Estimates for ideal, clean interfaces

Task: estimate the estimated r2SCAN+rVV10 result for BAs(111)A on a CuInO2(01-12) substrate.
Answer: work of separation 2.24 J/m²

Task: estimate the estimated r2SCAN+rVV10 result for CaIn2P2(0001) on a RbDyO2(0001) substrate.
Answer: work of separation 0.4 J/m²

Task: estimate the estimated r2SCAN+rVV10 result for Ni(111) on a MgPSe3(0001) substrate (remark: this method failed a lab check: work of separation).
Answer: work of separation 1.42 J/m²

Task: estimate the estimated r2SCAN+rVV10 result for ZnWO4(010) on a GaAsO4(01-12) substrate.
Answer: work of separation 0.58 J/m²

Q: What does estimated r2SCAN+rVV10 give for the Si-terminated X1 oxyorthosilicate-type La2SiO5(010)–Rh(001) interface (remark: this method failed a lab check: a work of adhesion's change between two substrates)?
A: The work of separation is 1.18 J/m².

Task: estimate the estimated r2SCAN+rVV10 result for Fm-3m Cu(110) on Cmcm HfTe5(021).
Answer: work of separation 1.33 J/m²

Q: What does estimated r2SCAN+rVV10 give for Cs2O(10-14) on a LaCuOSe(102) substrate?
A: The work of separation is 0.72 J/m².

Q: What does estimated r2SCAN+rVV10 give for Rb2CaH4(001) on a hexagonal BN(0001) substrate?
A: The work of separation is 0.25 J/m².

Q: What does estimated r2SCAN+rVV10 give for P63/mmc Zn(10-10) on R-3m NaYS2(10-11) (remark: this method failed a lab check: work of separation)?
A: The work of separation is 0.58 J/m².

Q: What does estimated r2SCAN+rVV10 give for BaHfN2(001) on a BaSnF6(11-20) substrate?
A: The work of separation is 0.61 J/m².

Q: What does estimated r2SCAN+rVV10 give for Sr3SnO(100) on a Ca3BiN(100) substrate (remark: this method failed a lab check: work of separation)?
A: The work of separation is 1.05 J/m².

Q: What does estimated r2SCAN+rVV10 give for Pd(111) on a LiBr(110) substrate (remark: this method failed a lab check: work of separation)?
A: The work of separation is 0.75 J/m².

Task: estimate the estimated r2SCAN+rVV10 result for SrHg(110) on a Pt2Si3(0001) substrate.
Answer: work of separation 2.02 J/m²

Q: What does estimated r2SCAN+rVV10 give for P6/mmm NbB2(11-20) on I4/mcm Mo5Si3(101)?
A: The work of separation is 4.12 J/m².

Task: estimate the estimated r2SCAN+rVV10 result for Y(0001) on NbB(010) (CrB structure) (remark: this method has passed no lab check, and failed one on pairs that react).
Answer: work of separation 3.35 J/m²

Task: estimate the estimated r2SCAN+rVV10 result for P-6m2 MoC(10-10) on Pnma SrNbO3(010).
Answer: work of separation 3.41 J/m²

Task: estimate the estimated r2SCAN+rVV10 result for AgAlO2(10-10) on a SrBi2Ta2O9(110) substrate.
Answer: work of separation 0.93 J/m²

Task: estimate the estimated r2SCAN+rVV10 result for BiOI(001) on a SrTiN2(001) substrate.
Answer: work of separation 0.49 J/m²

Task: estimate the estimated r2SCAN+rVV10 result for Ni2Si(001) on a Zr5Te4(110) substrate.
Answer: work of separation 1.91 J/m²

Q: What does estimated r2SCAN+rVV10 give for Cu3Au(111) on N-ended Ta2N(−12−11) (ε-Fe2N structure) (remark: this method has passed no lab check, and failed one on pairs that react)?
A: The work of separation is 2.72 J/m².

Q: What does estimated r2SCAN+rVV10 give for NaInS2(10-11) on a TiO2(101) (I41/amd) substrate?
A: The work of separation is 0.42 J/m².

Q: What does estimated r2SCAN+rVV10 give for hexagonal NbN(10-10) on a BaMoO3(100) substrate?
A: The work of separation is 2.34 J/m².

Q: What does estimated r2SCAN+rVV10 give for Sm(0001) on a Ba3V2O8(0001) substrate (remark: this method failed a lab check: work of separation)?
A: The work of separation is 0.89 J/m².

Task: estimate the estimated r2SCAN+rVV10 result for R-3c InF3(10-14) on P42/mnm MgF2(110).
Answer: work of separation 1.09 J/m²